Task: estimate the ML-HSE result for a Li-for-Zn substitution (Li_Zn) in orthorhombic Ag₂ZnSiS₄ (space group Pmn2₁) (remark: further charges may be stable).
Answer: charge-state transition level (−/0) referenced to the VBM 0.12 eV

Q: What does ML-r2SCAN+rVV10 give for a Ga₂O₃(100) [C2/m]/CdBr₂(0001) [P6₃mc] [4H polytype] stack (remark: this method failed a lab check)?
A: The interface separation energy is 0.28 J/m^2.

Task: estimate the ML-r²SCAN result for amorphous Ge₃₅In₁₀Se₅₅ (remark: a learned potential made the glass).
Answer: zero-frequency dielectric constant 19.4

Q: What does ML-r2SCAN+rVV10 give for tetragonal ZrSiSe (space group I4/mmm)?
A: The formation energy per atom is -1.18 eV/atom.

Q: What does ML-r2SCAN+rVV10 give for tetragonal La₄CuAu₂Ge₈ (space group I4̄2m)?
A: The formation energy per atom is -0.71 eV/atom.

Q: What does ML-r2SCAN+rVV10 give for amorphous Si₃₈As₇Se₅₅ (remark: a learned potential made the glass)?
A: The modulus of elasticity is 19.4 GPa.

Task: estimate the ML-r2SCAN+rVV10 result for orthorhombic MgInGeN₃ (space group C222₁).
Answer: elastic shear modulus 77 GPa

Task: estimate the ML-r2SCAN+rVV10 result for double-layer TiNbSe₄ (remark: this method failed a lab check).
Answer: separation work 0.356 J/m^2

Task: estimate the ML-r²SCAN result for orthorhombic Tl₂WO₆ (space group Pbca).
Answer: K0 117 GPa

Q: What does ML-HSE06+SOC give for In0.0625Al0.9375As0.25Sb0.75/InP0.4375Sb0.5625 on GaSb(001) (remark: this method failed a lab check)?
A: The VBO (In₀.₀₆₂₅Al₀.₉₃₇₅As₀.₂₅Sb₀.₇₅ relative to InP₀.₄₃₇₅Sb₀.₅₆₂₅) is -0.26 eV.

Task: estimate the ML-r2SCAN with HSE06's shift result for amorphous As51In14Te35 (remark: a learned potential made the glass; this method failed a lab check).
Answer: estimated Tauc gap energy ET 0.71 eV

Task: estimate the ML-r²SCAN result for trigonal ordered Fe₃Si₂.₅Ge₄.₅ (space group P3m1).
Answer: elastic shear modulus 68 GPa

Task: estimate the ML-r²SCAN result for trigonal LaGeNi₂Si₂ (space group P3̄m1).
Answer: elastic shear modulus 62 GPa

Task: estimate the ML-r2SCAN with hybrid band edges result for an amorphous ScO₁.₀₉N₀.₂₇ gate dielectric on single-layer MoS₂ (remark: a learned potential made the glass; this method failed a lab check).
Answer: conduction band offset (CBO, barrier for electrons) 2.48 eV

Q: What does ML-r2SCAN+rVV10 give for Ba(110) bonded to MgSiN₂(010) (β-NaFeO2 structure) (remark: this method failed a lab check)?
A: The work of interfacial separation per unit area is 1.34 J/m^2.

Q: What does ML-r2SCAN+rVV10 give for orthorhombic SrI₂ (space group Pnma) (remark: without LO-TO splitting)?
A: The highest Γ-point phonon frequency is 137 cm^-1.